According to ML-r2SCAN+rVV10 with HSE06 band edges, a tetragonal MoO2(101) contact on TmOI(001) (remark: this method failed a lab check; 4f levels left out) has an electron barrier of 0.86 eV.
At the ML-r2SCAN+rVV10 level, MnBaTe2 (Pnma) shows an estimated band gap of 1.43 eV.
At the ML-r2SCAN+rVV10 level, amorphous 63.9Ta2O5-31.9SiO2-4.2Sc2O3 (mol%) (remark: a learned potential made the glass) shows a density of 6.40 g/cm³.
According to ML-r2SCAN, HoNaF4 (P-1) has an energy of formation of -3.90 eV per atom.
At the ML-r2SCAN level, Bi4Zn2Li2Y3 (P-3m1) shows a bulk modulus of 50.8 GPa.
At the ML-r2SCAN+rVV10 level, C18H13Mo3 (P-1) shows a hole mass of 8.7 m_e.
At the ML-r2SCAN+rVV10 with HSE06 band edges level, a NbIr3(110) contact on Th2N2Te(102) (remark: this method failed a lab check) shows an electron barrier of 1.12 eV.
At the ML-r2SCAN+rVV10 level, UAgNaSe3 (C2) shows an energy of formation of -1.17 eV per atom.
At the ML-HSE06 level, an O self-interstitial (O_i) in ZrO2 (P2_1/c) (remark: further charges may be stable) shows a transition level above valence band (+1/0) of 0.91 eV.
According to an ML model of the study of adsorption in HSE06 (starting from r2SCAN+rVV10's structures), the ZrCrO(11-22) surface (P3m1) has an adsorption energy of CO by HSE06 of -2.38 eV.
According to ML-r2SCAN, the Al2PrSmO6(010) surface (Pmn2_1) (remark: 4f levels left out) has an ionization potential of 6.32 eV.
At the ML-r2SCAN with HSE06's shift level, amorphous 42.9Al2O3-45.7ZrO2-11.4TiO2 (mol%) (remark: a learned potential made the glass; this method failed a lab check) shows an estimated Tauc gap of 4.49 eV.
According to ML-r2SCAN, the BeTe(110)/LaSn3 interface has an interface energy of -0.20 J/m².
At the ML-r2SCAN level, NbSnScO6 (P4_2nm) (remark: without LO-TO splitting) shows a top optical phonon of 801 cm⁻¹.
According to ML-r2SCAN, LiB5O2N4 (P-4m2) has an estimated band gap of 5.31 eV.
At the ML-r2SCAN level, AgNi14Y10 (R3m) shows a plasma frequency of 2.06 eV.
According to ML-r2SCAN+rVV10, SnZnLi2S4 (I-4) has a shear modulus of 20.2 GPa.
At the ML-HSE06 + spin-orbit coupling level, the interface of In0.875Al0.125As0.4375Sb0.5625 with In0.25Al0.6875Ga0.0625As grown on In0.25Al0.75As(001) (remark: this method failed a lab check) shows an electron barrier from the first layer into the second of 0.53 eV.
According to ML-HSE06, Hf on La's site in BaLa2O4 (Fd-3m) (remark: further charges may be stable) has a transition level above valence band (0/-1) of 4.92 eV.
According to ML-r2SCAN+U, Ba2SrFeO4F (Fmmm) has a mean electron mass of 16.3 electron masses.
According to ML-r2SCAN+rVV10, amorphous Al81Si19 oxynitride with 7% N (remark: a learned potential made the glass) has a Young's modulus of 149 GPa.
According to ML-r2SCAN+rVV10 with HSE06 band edges, I4/mcm TiSb2(112) on Fm-3m LiF(100) (remark: this method failed a lab check) has an electron barrier of 5.53 eV.
According to ML-r2SCAN, Au3Ag on top of amorphous HfSiO4 (remark: a learned potential made the glass) has a unrelaxed work of separation of 0.35 J/m².
According to ML-r2SCAN+rVV10, the AlLaZn2Te5(010) surface (Cmc2_1) (from the bulk band edges) has an ionization potential of 5.49 eV.
According to ML-r2SCAN+rVV10 with HSE06 band edges, Sn(100) on top of YF3(001) has an electron barrier of 4.36 eV.
At the ML-r2SCAN level, AgCu4Ga3ZrLa4 (P4/mmm) shows an energy of formation of -0.34 eV per atom.
According to ML-r2SCAN+rVV10, a neutral Te vacancy in Sb2Te3 (R-3m) (Te-rich) has a defect formation energy of 1.53 eV.
According to ML-r2SCAN, BiLa12Sb3O28 (P-1) has an estimated band gap of 2.41 eV.
According to ML-r2SCAN, TaCuLi2Te4 (P-42m) has a bulk modulus of 11.7 GPa.
At the ML-r2SCAN+rVV10 level, BaTlSeBr (R-3m) shows a hole mass of 1.64 m_e.
According to ML-r2SCAN, amorphous 45SiO2-24HfO2-17ZrO2-14TiO2 (mol%) (remark: a learned potential made the glass) has a static dielectric constant of 10.6.
At the ML-r2SCAN level, Ho3Ca2Te6 (C2/m) shows a resistivity at 300 K of 37.7 μΩ cm.